Predictions of a model fitted to DFT for materials that may not exist (not calculations)

[ML-HSE06+D3] RbTbCdTe₃ (space group Pna2₁, No. 33) (remark: 4f levels left out): estimated minimum vertical gap between the valence and conduction bands = 2.2 eV
[ML-r²SCAN+U and HSE06] CaFe₂O(InO₃)₂ (space group R32, No. 155): maximum polar LO phonon wavenumber = 809 cm-1
[ML-r2SCAN] Mg₃Rh₄Bi (space group R3̄m, No. 166): real relative permittivity (n² − k²) at 633 nm = -2
[ML-r²SCAN+rVV10 with HSE06 band edges] InTe (space group R3m), O on Te's site, in the growth that favours it most (remark: further charges may be stable): formation energy at the VBM for charge state -1 = 2.3 eV
[ML-r2SCAN] Sr₂Mg₂Mn₂Zn₂₁Co (space group P3, No. 143): ħω_p,min = 2.6 eV
[ML-r²SCAN+U and HSE06] Cs₃LiMnCo₂I₂Br₈ (space group I2₁2₁2₁, No. 24): ΣI_IR = 1555 km/mol
[ML-r2SCAN] Ti₂Zn₂In (space group P4/m, No. 83): largest principal plasma frequency = 3.1 eV
[ML-r2SCAN] ScIrIn₄ (space group Cmcm, No. 63): imaginary dielectric function ε_2 (interband only) at 5 eV = 7.0
[ML-r2SCAN] CsZnO₂ (space group Cmcm, No. 63): m_e* along c = 2.4 m₀
[ML-HSE06] HgInSBr (space group P3m1, No. 156): estimated lowest direct energy gap with spin–orbit effects = 1.9 eV
[ML-r2SCAN] Sr5AuAl2 (space group I4/mcm): α_s (opaque sample) = 40 %
[ML-r2SCAN] In₄Sn₄Bi (space group I4/mmm, No. 139): −Re(ε)/Im(ε) at a wavelength of 633 nm = 1.5
[ML-r²SCAN+U] TaNi3O8 (space group Cm): E(VB) − E(VB−1) in the spin channel of the valence-band maximum = 0.17 eV
[ML-r2SCAN] HfMnB (space group P6̄2m, No. 189): E_form (SOC) = -0.5 eV atom⁻¹
[ML-r2SCAN] Hf4NbCN4 (space group P63mc): density of states at the Fermi level = 0.26 per eV per atom
[ML-r2SCAN] V₂Co₃Rh₃ (space group Pmmm, No. 47): ρλ = 12 ×10⁻¹⁶ Ω m²
[ML-r²SCAN+U] SrCr₆O₁₁ (space group P6₃/mmc, No. 194): phonon free energy at 200 K = 65 meV/atom
[ML-r2SCAN] Hf2Ti2WC5 (space group C2/m): cohesive energy (E_coh) = 7.6 eV atom⁻¹
[ML-r2SCAN] Mg₃AlZnPd₁₄Au₃ (space group R3̄m, No. 166): −Re(ε)/Im(ε) at a wavelength of 633 nm = 0.4
[ML-r2SCAN] ordered YZn₀.₆Cd₀.₄PdPt (space group P6̄m2, No. 187): imaginary dielectric function ε_2 (interband only) at 1.25 eV = 29
[ML-r²SCAN+U] CoGa(PO₄)₂ (space group P2₁/m, No. 11), (101̄) face: estimated surface bandgap E_g = 1.0 eV
[ML-r²SCAN+U] CoGeNbO₆ (space group Cc, No. 9), at 300 K: lattice contribution to the thermal conductivity with 100 nm grains = 6 W m-1 K-1
[ML-r2SCAN] SrZn₂MoN₄ (space group P4/mmm, No. 123): logarithmic volume derivative of the magnetic moment = 0.6
[ML-r2SCAN] Zr₂₄Ta₃C₂₁N (space group C222₁, No. 20): imaginary dielectric function ε_2 (interband only) at 1 eV = 26